Surrogate-model predictions for possibly hypothetical materials (not calculations).

At the ML-r2SCAN level, crystalline NiW in contact with a-SiO2 (remark: a learned potential made the glass; this method failed a lab check) shows an effective work function of 4.36 eV.
At the ML-r2SCAN level, crystalline Tc3Mo on amorphous ZrO2 (remark: a learned potential made the glass; this method failed a lab check) shows an effective work function of 4.17 eV.
According to ML-r2SCAN, crystalline Ti3LaC4 on amorphous HfO2 (remark: a learned potential made the glass; this method failed a lab check) has an effective work function of 3.47 eV.
At the ML-r2SCAN level, largely disordered Zn3Ti in contact with a-ZrO2 (remark: a learned potential made the glass; this method failed a lab check) shows an effective work function of 3.77 eV.
According to ML-r2SCAN, Pb3V in contact with a-ZrO2, with 7 O/nm² at the interface (remark: a learned potential made the glass; this method failed a lab check) has an effective work function of 4.53 eV.
At the ML-r2SCAN level, Sn3Hf in contact with a-Al2O3 (remark: a learned potential made the glass; this method failed a lab check) shows an effective work function of 4.27 eV.
According to ML-r2SCAN, Cu3Hf in contact with a-Al2O3, with 2 O/nm² at the interface (remark: a learned potential made the glass; this method failed a lab check) has an effective work function of 4.08 eV.
According to ML-r2SCAN, crystalline ScTiN2 on amorphous Al2O3 (remark: a learned potential made the glass; this method failed a lab check) has an effective work function of 3.41 eV.
At the ML-r2SCAN level, Mo3Pt in contact with a-HfO2 (remark: a learned potential made the glass; this method failed a lab check) shows an effective work function of 4.03 eV.
At the ML-r2SCAN level, Ba3V in contact with a-Al2O3 (remark: a learned potential made the glass; this method failed a lab check) shows an effective work function of 3.27 eV.
According to ML-r2SCAN, crystalline TiYC2 on amorphous Al2O3 (remark: a learned potential made the glass; this method failed a lab check) has an effective work function of 3.55 eV.
At the ML-r2SCAN level, crystalline ZrMn in contact with a-Al2O3 (remark: a learned potential made the glass; this method failed a lab check) shows an effective work function of 3.58 eV.
According to ML-r2SCAN, Hf3Mn on amorphous Al2O3 (remark: a learned potential made the glass; this method failed a lab check) has an effective work function of 3.64 eV.
According to ML-r2SCAN, crystalline ZrLa in contact with a-HfO2 (remark: a learned potential made the glass; this method failed a lab check) has an effective work function of 3.35 eV.
According to ML-r2SCAN, Ca3Zn in contact with a-HfO2 (remark: a learned potential made the glass; this method failed a lab check) has an effective work function of 3.23 eV.
According to ML-r2SCAN, AuHf in contact with a-HfO2, with 7 O/nm² at the interface (remark: a learned potential made the glass; this method failed a lab check) has an effective work function of 3.86 eV.
According to ML-r2SCAN, TlZr on amorphous HfSiO4 (remark: a learned potential made the glass; this method failed a lab check) has an effective work function of 4.05 eV.
According to ML-r2SCAN, crystalline Sn3OsN4 in contact with a-Al2O3, with 7 O/nm² at the interface (remark: a learned potential made the glass; this method failed a lab check) has an effective work function of 5.43 eV.
According to ML-r2SCAN, crystalline MoZr in contact with a-ZrO2 (remark: a learned potential made the glass; this method failed a lab check) has an effective work function of 3.62 eV.
At the ML-r2SCAN level, crystalline YTiN2 in contact with a-ZrO2, with 7 O/nm² at the interface (remark: a learned potential made the glass; this method failed a lab check) shows an effective work function of 3.71 eV.
At the ML-r2SCAN level, largely disordered Zr3Zn in contact with a-ZrO2 (remark: a learned potential made the glass; this method failed a lab check) shows an effective work function of 3.65 eV.
At the ML-r2SCAN level, CrRh in contact with a-HfSiO4 (remark: a learned potential made the glass; this method failed a lab check) shows an effective work function of 4.57 eV.
According to ML-r2SCAN, Cd3La in contact with a-Al2O3 (remark: a learned potential made the glass; this method failed a lab check) has an effective work function of 3.48 eV.
According to ML-r2SCAN, Rh3Cr in contact with a-SiO2 (remark: a learned potential made the glass; this method failed a lab check) has an effective work function of 4.51 eV.
According to ML-r2SCAN, crystalline Zr3AlC4 on amorphous HfO2 with 7 O/nm² between them (remark: a learned potential made the glass; this method failed a lab check) has an effective work function of 3.95 eV.
At the ML-r2SCAN level, Tc3Pt on amorphous ZrO2 with 7 O/nm² between them (remark: a learned potential made the glass; this method failed a lab check) shows an effective work function of 5.23 eV.
At the ML-r2SCAN level, IrLu in contact with a-HfO2, with 7 O/nm² at the interface (remark: a learned potential made the glass; this method failed a lab check) shows an effective work function of 3.99 eV.
At the ML-r2SCAN level, Mo3Mg on amorphous HfO2 (remark: a learned potential made the glass; this method failed a lab check) shows an effective work function of 3.43 eV.
At the ML-r2SCAN level, crystalline Zr3IrC4 on amorphous HfO2 (remark: a learned potential made the glass; this method failed a lab check) shows an effective work function of 4.27 eV.
At the ML-r2SCAN level, Ti3Cd in contact with a-HfSiO4 (remark: a learned potential made the glass; this method failed a lab check) shows an effective work function of 3.91 eV.
At the ML-r2SCAN level, Al3Mn in contact with a-ZrO2 (remark: a learned potential made the glass; this method failed a lab check) shows an effective work function of 3.61 eV.
According to ML-r2SCAN, crystalline Nb3Hf in contact with a-Al2O3 (remark: a learned potential made the glass; this method failed a lab check) has an effective work function of 3.80 eV.